# Learned estimates of DFT results for known or invented materials (not simulated directly)

formula, functional, remark, Wad (capped at 2γ_metal) [J/m^2]
Re(0001) coating on Mo-terminated Mo₃Si(001), ML-r2SCAN+rVV10, this method failed a lab check, 4.6